Task: estimate the ML-r2SCAN+U result for orthorhombic ScBSb₂O₇ (P2₁2₁2, #18) (remark: without LO-TO splitting).
Answer: highest-frequency Γ mode without LO–TO splitting 1265 cm⁻¹

Task: estimate the ML-r2SCAN+rVV10 with HSE06 band edges result for 1L BiOCl on a Pt(110) electrode (remark: this method failed a lab check).
Answer: Schottky barrier to the conduction band 0.0 eV

Task: estimate the ML-r²SCAN result for monoclinic Rb₃BAs₂ (C2/c, #15).
Answer: predicted VBM–CBM gap 1.8 eV

Task: estimate the ML-r²SCAN result for the (101) surface of CrAl4BeSi2 (I4/mcm).
Answer: electron work function 4.4 eV